{"formula": "a-Mg0.46Al0.36Si0.09Ta0.09O1.405", "xc": "an ML model of a learned potential", "density [g/cm³]": 3.60}
{"formula": "crystalline Hf3TaC4/hafnium oxide interface", "xc": "ML-r2SCAN meta-GGA", "remark": "a learned potential made the glass", "unrelaxed work of separation [J/m²]": 1.99}
{"formula": "tetragonal Ga2AsP(100) [zincblende (110)]/scheelite-type CaZnF4(112) interface", "xc": "ML-r2SCAN+rVV10 with HSE06 band edges", "valence offset (film less substrate) [eV]": 5.35}
{"formula": "NaCdF3", "sg": "Pnma", "xc": "ML-r2SCAN meta-GGA", "electron effective mass [electron masses]": 0.52}
{"formula": "aluminum antimonide (001) with a V3Rh overlayer", "xc": "ML-r2SCAN meta-GGA", "interface energy [J/m²]": 0.86}
{"formula": "InAsO4", "sg": "P-1", "case": "(010) surface", "xc": "ML-r2SCAN+U+rVV10", "ionization energy [eV]": 7.98}
{"formula": "Sr2AlCu2Pd7Au8", "sg": "Pm", "xc": "ML-r2SCAN meta-GGA", "plasma frequency [eV]": 4.06}
{"formula": "rhombohedral indium borate (10-14)/cubic strontium oxide (100) interface", "xc": "ML-r2SCAN+rVV10 with HSE06 band edges", "valence offset (film less substrate) [eV]": -2.01}
{"formula": "Ta2Ni3S8", "sg": "Pbam, no. 55", "case": "chlorine incorporated on the sulfur sublattice (ClS), Δμ at the growth limit of lowest defect ΔHf", "xc": "ML-r2SCAN with HSE06 band edges", "remark": "further charges may be stable", "formation energy with Fermi level in mid gap [eV]": 0.28}
{"formula": "ScAu2", "sg": "I4/mmm, no. 139", "xc": "ML-r2SCAN+rVV10", "predicted band gap [eV]": 0.00}
{"formula": "Nb12IrAl3", "sg": "Pmmm", "case": "(011) surface", "xc": "ML-r2SCAN meta-GGA", "surface energy [J/m²]": 2.43}
{"formula": "Se8Ag17F15", "sg": "P-1, no. 2", "xc": "ML-HSE06 hybrid DFT", "predicted band gap [eV]": 0.04}
{"formula": "CaNi2Al8", "sg": "Pbam, no. 55", "xc": "ML-r2SCAN meta-GGA", "remark": "without LO-TO splitting", "highest zone-center phonon [cm⁻¹]": 426}
{"formula": "SrSe", "sg": "Pa-3", "case": "Se migration by the interstitial mechanism, path: the easiest", "xc": "ML-r2SCAN+rVV10 on a learned potential's paths", "migration barrier [eV]": 0.21}
{"formula": "Ta2In3Cu2PPd5", "sg": "I4/mmm", "xc": "ML-r2SCAN meta-GGA", "plasma frequency [eV]": 3.96}
{"formula": "MnHfSe4", "sg": "P2/m, no. 10", "xc": "ML-r2SCAN+rVV10", "shear modulus [GPa]": 20.1}
{"formula": "a-SiLaOxNy (Si:La = 56:44, O:N = 49:51)", "xc": "ML-r2SCAN+rVV10", "remark": "a learned potential made the glass", "formation energy [eV/atom]": -2.36}
{"formula": "lithium(110)/rhombohedral perovskite-structured lanthanum aluminate (10−14) interface", "xc": "ML-r2SCAN+rVV10 with HSE06 band edges", "electron barrier [eV]": 0.63}
{"formula": "(131) YOF surface", "sg": "Cmcm, no. 63", "xc": "ML-r2SCAN meta-GGA", "ionization energy [eV]": 5.99}
{"formula": "copper(111)/MnP-structured nickel monosilicide (210) interface", "xc": "ML-r2SCAN+rVV10", "remark": "this method failed a lab check", "work of separation [J/m²]": 3.06}
{"formula": "tetragonal strontium hydride chloride (001)/PbFCl-type lanthanum fluorosulfide (001) interface, fit 2", "xc": "ML-r2SCAN+rVV10 with HSE06 band edges", "valence offset (film less substrate) [eV]": -0.22}
{"formula": "InAlAs2(001) with a Zr2Rh overlayer", "xc": "ML-r2SCAN with HSE06 band edges", "remark": "this method failed a lab check", "electron barrier [eV]": 0.41}
{"formula": "(010) KDyMgTe3 surface", "sg": "Cmcm, no. 63", "xc": "ML-r2SCAN+rVV10", "remark": "4f levels left out", "ionization energy [eV]": 3.72}
{"formula": "MgCl2", "sg": "Im-3m, no. 229", "xc": "ML-r2SCAN meta-GGA", "electronic permittivity": 2.73}
{"formula": "GaAsSb (Sb fraction 0.625)–Al0.125Ga0.875As0.1875Sb0.8125 heterointerface (substrate: In0.25Ga0.75As(001))", "xc": "ML-HSE06+SOC", "remark": "this method failed a lab check", "hole barrier from the first layer into the second [eV]": -0.12}
{"formula": "osmium(10-10)–ML WSSe (Se side down) interface", "xc": "ML-r2SCAN+rVV10", "unrelaxed work of separation [J/m²]": 1.35}
{"formula": "monolayer Sb2Te3 on Pd(110)", "xc": "ML-r2SCAN+rVV10 with HSE06 band edges", "remark": "this method failed a lab check", "electron barrier [eV]": 0.07}
{"formula": "V2FeMnSi", "sg": "R-3, no. 148", "xc": "ML-r2SCAN, quasi-harmonic to first order", "mean linear thermal expansion at 300 K by r2SCAN [10⁻⁶/K]": 9.0}
{"formula": "Ca2ZnSn3", "sg": "P63/mmc, no. 194", "xc": "ML-r2SCAN meta-GGA", "bulk modulus [GPa]": 45.6}
{"formula": "(100) RbZnInAs2 surface", "sg": "C2/m, no. 12", "xc": "ML-r2SCAN+rVV10", "surface energy [J/m²]": 0.40}
{"formula": "RaSrScSbO6", "sg": "P-1", "xc": "ML-r2SCAN meta-GGA", "electron effective mass [electron masses]": 0.52}
{"formula": "amorphous Si45Y33Sc17Al5 oxide", "xc": "an ML model of a learned potential", "density [g/cm³]": 3.60}